Estimated by a model fitted to DFT

Formula & Symmetry & Case & Theory & Migration barrier [eV] \\
\hline
GeO₂ & No. 136 & Fe interstitial migration, rutile, 2+ charge state & estimated r²SCAN & 0.78 \\